Estimates, from a fitted model

Columns: ML-estimated band gap E_g [electronvolts]; ML-estimated Debye temperature Θ_D [kelvin]; ML-estimated tensile modulus [GPa]; ML-estimated volume per atom [Å³ per atom]; ML-estimated heat of formation [eV/at.]
EuS0.25O0.75: 1.2 311 120 19.40 -3.00
EuCu2SiS3.25O0.75: 2.4 297 82 18.40 -1.36
Mg2O9SiSn3: 4.4 472 150 12.19 -2.43
Ca2Sm3Al3Si2O15: 6.6 571 194 11.56 -3.59
PbTe0.55Se0.2975Na0.0525S0.1: 0.45 166 56 30.9 -0.42
InPSeSn: 0.65 202 51 25.8 -0.39
Zn0.26Mn0.74GeN2: 2.7 532 192 12.05 -0.40
Tl2O2.91S0.09: 2.4 215 68 15.39 -0.86
Ba2CoH2O2Se2: 2.1 219 57 18.55 -1.68
Na2Ga2GeSe6: 2.6 189 31.1 26.4 -0.83
Ba4Pt0.9Si0.1Zr3O12: 3.0 466 211 14.40 -3.25
CrTl3S4 [P-43m]: 1.3 137 22.4 26.6 -0.47
NaCeCl4 (sodium cerium chloride): 4.2 227 33.1 26.3 -2.54
Li2GeS3: 3.3 335 44.2 20.2 -1.04
Ta2Zn0.08Pt2.92S8 (tantalum zinc platinum sulfide): 1.1 211 57 19.88 -0.76
CaCl0.25F1.75: 9.3 450 90 14.26 -4.05